compound & method & remark & interface separation energy [J m⁻²] \\
\hline
tetragonal CaO$_2$(001) deposited on cubic C(111) & ML-r2SCAN+rVV10 & this method failed a lab check & 2.65 \\
cubic NbO(100) deposited on cubic PbSe(111) & ML-r2SCAN+rVV10 & this method failed a lab check & 1.92 \\
β-Zr$_2$N$_2$S(0001) deposited on trigonal BaSb$_2$O$_6$(10$\bar{1}$1) & ML-r2SCAN+rVV10 & this method failed a lab check & 1.29 \\
orthorhombic Mo$_2$C(010) deposited on columbite MgNb$_2$O$_6$(010), coincidence cell 2 & ML-r2SCAN+rVV10 & this method failed a lab check & 2.37 \\
fcc Pt(100) deposited on bcc Cr(110) & ML-r2SCAN+rVV10 & this method failed a lab check & 5.69 \\
fcc Pt(111) deposited on rhombohedral KErTe$_2$(10$\bar{1}$4) & ML-r2SCAN+rVV10 & this method failed a lab check & 1.71 \\
Fm-3m Pt(100) on Fm-3m Rh(100), fit 3 & ML-r2SCAN+rVV10 & this method failed a lab check & 5.28 \\
cubic SrF$_2$(111) deposited on cubic SiGe(110) & ML-r2SCAN+rVV10 & this method failed a lab check & 0.64 \\
Pm-3m PrCd(111) on P4/mbm Hf3Si2(100) & ML-r2SCAN+rVV10 & this method failed a lab check & 2.71 \\
trigonal CaMg$_2$Sb$_2$(0001) deposited on cubic NiAl(110) & ML-r2SCAN+rVV10 & this method failed a lab check & 1.32 \\
cubic SrF$_2$(110) deposited on cubic LuNiSb(100) & ML-r2SCAN+rVV10 & this method failed a lab check & 0.88 \\
cubic TiN(100) deposited on orthorhombic NiSi(111) & ML-r2SCAN+rVV10 & this method failed a lab check & 2.11 \\